Surrogate-model predictions

We ran ML-r2SCAN+rVV10 on cubic La(111) deposited on Al2TiO5(011) (remark: this method failed a lab check: work of separation) and found that its work of separation per unit area is 1.36 J/m². We ran ML-r2SCAN+rVV10 on Ta2GaC(0001) deposited on ZrW2(111) and found that its work of separation per unit area is 6.59 J/m².